Surrogate-model predictions

According to surrogate DFT-r2SCAN, interstitial Si diffusion in WS2 in P6_3/mmc (bulk 2H, charge state 0) has a migration barrier of 0.97 eV. According to ML-DFT-HSE06, La migration by the vacancy mechanism in ZnO in P63mc (wurtzite, on Zn's site, paired with a vacancy of Zn, charge -1) has a migration barrier of 1.61 eV. According to ML-estimated DFT-r2SCAN, interstitial Pd diffusion in Al2O3 in R-3c (corundum, charge state +3) has a migration barrier of 3.33 eV. At the estimated DFT-r2SCAN level, La migration by the interstitial mechanism in Sc2O3 in Ia-3 (bixbyite, charge +3) shows a migration barrier of 2.41 eV. According to ML-predicted DFT-HSE06, interstitial Ti diffusion in HfO2 in P2_1/c (monoclinic, charge state +3) has a migration barrier of 2.64 eV. At the ML-predicted DFT-HSE06 level, interstitial Fe diffusion in ZnTe (charge state +2) shows a migration barrier of 0.58 eV. At the surrogate DFT-HSE06 level, interstitial Hf diffusion in SiC in P6_3mc (4H, charge state +2) shows a migration barrier of 2.25 eV. According to ML-predicted DFT-r2SCAN, interstitial Pd diffusion in ZrO2 in P4_2/nmc (tetragonal, charge state 0) has a migration barrier of 1.41 eV.